Estimates, from a fitted model

Property summary for NaZn2SnAs3: ML-estimated electron affinity EA, 3.5 eV.